Estimates, from a fitted model

ML-estimated Debye temperature [K]
La2Ni2Al: 240
HfC0.194N0.776: 450
ZrCoCa: 250
Sc3Pd: 260
BaPd<sub>2</sub>Se<sub>2</sub>: 190
Pb1.39Bi0.61Pd (I4/mcm): 160
Y<sub>3</sub>Ir<sub>4</sub>Sb<sub>4</sub>: 230
Al<sub>6</sub>Au: 370
CaAg<sub>4</sub>P<sub>12</sub>: 340
LiAu2Si2: 250
Rh5Ga3B2: 380
Nb<sub>0.9</sub>Sb<sub>0.1</sub>: 290
Rb<sub>2</sub>GdGaGe<sub>4</sub>O<sub>12</sub>: 370
YNiGe<sub>2</sub> (Cmcm, No. 63): 340
Lu<sub>3</sub>Fe: 180
ErTiNb: 220